Estimates, from a fitted model

compound | ML-estimated lattice thermal conductivity [W/(m K)]
CsPr6Bi2: 1.40
FeCd2: 2.37
Mn0.88Pt2.01O0.97Te0.03: 3.84
HgV2S4: 2.52
Ca2YbAs2 (P-3m1): 2.58
GdRbGeSe4: 0.80
Zn2.4Cd0.6N2: 3.69
Ba2ZrTe2O2 (I4/mmm): 1.72
Sr0.564Ba0.376Fe4Sb12.08: 1.65
Ca5Si2Sb6 (Pbam): 1.48
CrGaS3 (R-3): 5.5
Cu0.6Li0.4GaTe2: 4.29
Yb0.98Ca0.02CrSb3: 1.67
Cu0.01Ge0.03Bi1.97Te2Se: 0.76
AlTe3Ge: 1.52
RuO0.16Sb2Te0.84: 1.71
FeBi2Se6: 1.21
LuGeCo2: 9.9
Rb3Cu2BS5: 0.81
Ta0.81Pd0.54Ni0.46Sb: 2.83
Nb0.85CoSb0.94O0.06: 4.08
K3Cu3As2 (R-3m): 1.30
CeZn3S4: 3.33
TiReSeS3: 5.2
OsIn2S: 2.65
TaMnCo: 11.4
RbPrSb4: 1.04
SrNaP: 2.26
FeSb2O: 4.16
InTe3Pb: 0.62
Ag3P: 0.88
VMo3S8: 21.7